Predictions of a model fitted to DFT (not calculations).

In0.375Al0.125Ga0.5P/Ga0.5Al0.5As, (110) orientation, at the in-plane lattice constant of GaAs; ML-HSE06 + SOC (remark: this method failed a lab check); conduction band offset (Al0.5Ga0.5As relative to In0.375Al0.125Ga0.5P) 0.1 eV